A fitted model's guesses for real and hypothetical materials

According to ML-r2SCAN+rVV10, K2MnSe2 (Immm) (at 300 kelvin) has an isotopically pure lattice thermal conductivity of 1.71 W/(m K).
According to ML-r²SCAN, Hf6P6Au2O11 (R-3) (at 300 K) has an isotopically pure lattice thermal conductivity of 3.2 W/(m K).
At the ML-r²SCAN level, LiSr2(TiN2)Br3 (Fd-3m) (at 300 kelvin) shows an isotopically pure lattice thermal conductivity of 1.46 W/(m K).
According to ML-r2SCAN+U, NiSb2O6 (nickel antimonate) (P-31m) (at 300 kelvin) has an isotopically pure lattice thermal conductivity of 15.9 W/(m K).
According to ML-r2SCAN+rVV10, AgMg2AlSe4 (I-42m) (at 300 K) has an isotopically pure lattice thermal conductivity of 2.52 W/(m K).
According to ML-r²SCAN, Be3V2O8 (R3) (at 300 K) has an isotopically pure lattice thermal conductivity of 12.9 W/(m K).
According to ML-r2SCAN+rVV10, BaCa3B2Te7 (P1) has a mean lattice thermal conductivity with one isotope of each element at 300 K by the Boltzmann equation in r2SCAN of 0.41 W/(m K).
According to ML-r2SCAN+rVV10, MgAl2SnSb4 (P2221) has a mean lattice thermal conductivity with one isotope of each element at 300 K by the Boltzmann equation in r2SCAN of 12.6 W/(m K).
According to ML-r²SCAN, Mg2HgTe3 (Cc) has a mean lattice thermal conductivity with one isotope of each element at 300 K by the Boltzmann equation in r2SCAN of 1.30 W/(m K).
According to ML-r²SCAN, MoP2S2 (P3m1) (temperature: 300) has a mean lattice thermal conductivity with one isotope of each element at 300 K by the Boltzmann equation in r2SCAN of 54 W/(m K).
According to ML-r²SCAN, Ra2InSbO6 (Fm-3m) (at 300 kelvin) has an isotopically pure lattice thermal conductivity of 5.9 W/(m K).
According to ML-r²SCAN, Y(CO3)F (yttrium carbonate fluoride) (P-62m) (temperature: 300) has a mean lattice thermal conductivity with one isotope of each element at 300 K by the Boltzmann equation in r2SCAN of 2.89 W/(m K).
According to ML-r2SCAN+rVV10, K5LiSnGeAs4 (P6_3/mmc) (at 300 kelvin) has an isotopically pure lattice thermal conductivity of 1.18 W/(m K).
At the ML-r²SCAN level, NaAlSe2 (C2/c) shows a mean lattice thermal conductivity with one isotope of each element at 300 K by the Boltzmann equation in r2SCAN of 1.08 W/(m K).
At the ML-r²SCAN level, NpSc2Tl3BiO9 (R-3) (at 300 kelvin) shows an isotopically pure lattice thermal conductivity of 1.63 W/(m K).
At the ML-r²SCAN level, Ca2InSbO6 (P2_1/c) shows a mean lattice thermal conductivity with one isotope of each element at 300 K by the Boltzmann equation in r2SCAN of 5.2 W/(m K).